crystal; space group; method; remark; result
FeScO₃; R3c; ML-r2SCAN+U; -; ωLO,max at Γ 688 cm⁻¹
Cs₂Ba₂Ca₃H₈S₂; I4/mmm; ML-r2SCAN; -; magnetic moment per atom 0.000 Bohr magnetons per atom
non-crystalline B-Ca-O (cation ratio B:Ca = 72:28); -; ML-r2SCAN+rVV10; a learned potential made the glass; average number of nearest neighbors per cation 4.22
junction between GaP₁₋ₓSbₓ (x = 0.875) and GaAs₁₋ₓSbₓ (x = 0.25) on a (001) InP substrate; -; ML-HSE06 + spin-orbit coupling; -; predicted band gap of GaAs₀.₇₅Sb₀.₂₅ 0.594 eV